# Estimates from a network trained on simulations for possibly hypothetical materials

At the ML-r²SCAN on a learned potential's paths level, Cu diffusing interstitially in CuInSe2 (space group I-42d) (ion charge: 1, path: the easiest) shows a migration barrier of 0.1 eV.